Surrogate-model predictions

Crystal, Functional, Work of separation [J/m²]
tetragonal BaS₃(001)/rhombohedral KHoS₂(0001) stack, estimated r2SCAN+rVV10, 0.31